Machine-learning estimates, not calculations

Within ML-predicted HSE, a defect pair of vanadium in an interstitial position and Mg incorporated on the Si sublattice in quartz (silica) (space group P3$_2$21, trigonal) (remark: shallow levels aren't counted) is found to have a transition level above valence band (-1/-2) of 7.76 eV.
Within ML-predicted HSE, a defect pair of a N vacancy defect and Y incorporated on the Ga sublattice ($\mathrm{Vac_{N}}$–$\mathrm{Y_{Ga}}$) in wurtzite gallium nitride (space group P6$_3$mc, hexagonal) (remark: shallow levels aren't counted) is found to have a transition level above valence band (+2/+1) of 0.49 eV.
A defect pair of Sr incorporated on the Si sublattice and Mg incorporated on the Si sublattice ($\mathrm{Sr_{Si}}$–$\mathrm{Mg_{Si}}$) in beta-silicon nitride (space group P6$_3$/m, hexagonal) was studied in ML-predicted HSE (remark: shallow levels aren't counted), where its transition level above valence band (-1/-2) equals 1.76 eV.
Within ML-predicted HSE, interstitial Li next to interstitial Li in diamond cubic Si (space group Fd-3m) (remark: shallow levels aren't counted) is found to have a transition level above valence band (+2/0) of 0.96 eV.
Within estimated HSE, a defect pair of Si incorporated on the Zn sublattice and Sb incorporated on the Zn sublattice ($\mathrm{Si_{Zn}}$–$\mathrm{Sb_{Zn}}$) in wurtzite zinc oxide (space group P6$_3$mc, hexagonal) (remark: shallow levels aren't counted) is found to have a transition level above valence band (+3/+2) of 2.04 eV.
A defect pair of Mo incorporated on the Zn sublattice and Ca incorporated on the Zn sublattice ($\mathrm{Mo_{Zn}}$–$\mathrm{Ca_{Zn}}$) in zinc telluride (space group F-43m, cubic) was studied in estimated HSE (remark: shallow levels aren't counted), where its transition level above valence band (0/-1) equals 1.97 eV.
A defect pair of a Ge vacancy and a substitutional Zn dopant ($\mathrm{Vac_{Ge}}$–$\mathrm{Zn_{Ge}}$) in germanium-I was studied in ML-HSE (remark: shallow levels aren't counted), where its transition level above valence band (-1/-2) equals 0.29 eV.
As on N's site next to interstitial N in wurtzite AlN (space group P63mc) was studied in surrogate HSE (remark: shallow levels aren't counted), where its transition level above valence band (+2/+1) equals 1.62 eV.
Within ML-estimated HSE, a defect pair of K in an interstitial position and a S vacancy defect ($\mathrm{K_{i}}$–$\mathrm{Vac_{S}}$) in molybdenite (molybdenum disulfide) (space group P6$_3$/mmc, hexagonal) (remark: shallow levels aren't counted) is found to have a transition level above valence band (+1/0) of 0.37 eV.
A defect pair of K in an interstitial position and Ag incorporated on the Hf sublattice ($\mathrm{K_{i}}$–$\mathrm{Ag_{Hf}}$) in monoclinic hafnium oxide (space group P2$_1$/c, monoclinic) was studied in estimated HSE (remark: shallow levels aren't counted), where its transition level above valence band (0/-1) equals 1.52 eV.
A defect pair of a B vacancy defect and Mg incorporated on the B sublattice ($\mathrm{Vac_{B}}$–$\mathrm{Mg_{B}}$) in c-boron nitride was studied in ML-predicted HSE (remark: shallow levels aren't counted), where its transition level above valence band (+1/0) equals 0.36 eV.
A defect pair of N incorporated on the As sublattice and Ge incorporated on the Ga sublattice ($\mathrm{N_{As}}$–$\mathrm{Ge_{Ga}}$) in zinc-blende gallium arsenide (space group F-43m, cubic) was studied in surrogate HSE (remark: shallow levels aren't counted), where its transition level above valence band (0/-1) equals 1.13 eV.
Within ML-predicted HSE, a defect pair of an O vacancy defect and Ag incorporated on the Y sublattice ($\mathrm{Vac_{O}}$–$\mathrm{Ag_{Y}}$) in bixbyite yttrium oxide (remark: shallow levels aren't counted) is found to have a transition level above valence band (-2/-3) of 5.6 eV.
A defect pair of Te incorporated on the O sublattice and As incorporated on the Al sublattice ($\mathrm{Te_{O}}$–$\mathrm{As_{Al}}$) in α-alumina (space group R-3c, rhombohedral) was studied in ML-predicted HSE (remark: shallow levels aren't counted), where its transition level above valence band (+1/0) equals 3.95 eV.
A defect pair of P incorporated on the Zr sublattice and Nb incorporated on the Zr sublattice ($\mathrm{P_{Zr}}$–$\mathrm{Nb_{Zr}}$) in monoclinic zirconia was studied in ML-estimated HSE (remark: shallow levels aren't counted), where its transition level above valence band (-2/-4) equals 5.01 eV.